# Predictions of a model fitted to DFT for real and hypothetical materials (not calculations)

Calculations on As2Ga6KS3Se15 (space group #2) with ML-r2SCAN + SOC yield a valence-band spin splitting of 0.00 meV. Calculations on As3Ba4Ca2In3Te15 (space group #2) with ML-r2SCAN + SOC yield a valence-band spin splitting of 0.00 meV. Calculations on B4Ba2O11Sc2 (space group #15) with ML-r2SCAN + SOC yield a valence-band spin splitting of 0.00 meV. Calculations on K2ThCl6 (potassium thorium chloride) (space group #162) with ML-r2SCAN + SOC yield a valence-band spin splitting of 0.00 meV.